Q: What does ML-r²SCAN with hybrid band edges give for a-Zn0.6Ti0.4O1.02N0.25 on a GaN substrate (remark: a learned potential made the glass; this method failed a lab check)?
A: The electron barrier is 0.63 eV.